ML estimates for materials that may not exist (not simulated directly):

With ML-r²SCAN, we obtain for a dilute Fe solute in W (Im-3m) a heat of solution with respect to the pure elemental solute of 0.96 eV. With ML-r²SCAN, we obtain for the dilute limit of Mo doping in fcc Cu a heat of solution with respect to the pure elemental solute of 2.04 eV.